# Learned estimates of DFT results for materials that may not exist

When the Cd<sub>0.4375</sub>Zn<sub>0.5625</sub>S–ZnTe<sub>0.4375</sub>S<sub>0.5625</sub> heterointerface, strained to AlAs (001) is calculated with ML-HSE06 with spin–orbit coupling (remark: this method failed a lab check), the conduction band lineup (second layer measured from the first layer) is 0.63 eV.
When the AlSb–GaSb<sub>0.875</sub>As<sub>0.125</sub> heterointerface, strained to GaAs (001) is calculated with ML-HSE06 with spin–orbit coupling (remark: this method failed a lab check), the conduction band lineup (second layer measured from the first layer) is 0.28 eV.
We ran ML-HSE06 with spin–orbit coupling on Al0.875Ga0.125As0.6875P0.3125/GaAs0.875P0.125 on GaAs(001) (remark: this method failed a lab check) and found that its conduction band lineup (second layer measured from the first layer) is 0.06 eV.
When the GaP–Al<sub>0.9375</sub>In<sub>0.0625</sub>P heterointerface, strained to InP (001) is calculated with ML-HSE06 with spin–orbit coupling (remark: this method failed a lab check), the conduction band lineup (second layer measured from the first layer) is -0.03 eV.
We ran ML-HSE06 with spin–orbit coupling on the Ga<sub>0.125</sub>In<sub>0.875</sub>As–In<sub>0.3125</sub>Al<sub>0.6875</sub>As<sub>0.75</sub>Sb<sub>0.25</sub> heterointerface, strained to AlAs<sub>0.6875</sub>Sb<sub>0.3125</sub> (110) (remark: this method failed a lab check) and found that its conduction band lineup (second layer measured from the first layer) is 0.88 eV.
When the Al<sub>0.9375</sub>In<sub>0.0625</sub>As–Ga<sub>0.4375</sub>In<sub>0.5625</sub>As heterointerface, strained to InP (001) is calculated with ML-HSE06 with spin–orbit coupling (remark: this method failed a lab check), the conduction band lineup (second layer measured from the first layer) is -0.69 eV.
We ran ML-HSE06 with spin–orbit coupling on Ge0.96875Sn0.03125/Al0.125Ga0.875As0.25P0.5Sb0.25 on GaAs(001) (remark: this method failed a lab check) and found that its conduction band lineup (second layer measured from the first layer) is 0.33 eV.
We ran ML-HSE06 with spin–orbit coupling on the In<sub>0.0625</sub>Al<sub>0.9375</sub>As<sub>0.4375</sub>P<sub>0.5625</sub>–Ga<sub>0.6875</sub>Al<sub>0.3125</sub>As heterointerface, strained to GaAs (001) (remark: this method failed a lab check) and found that its conduction band lineup (second layer measured from the first layer) is 0.35 eV.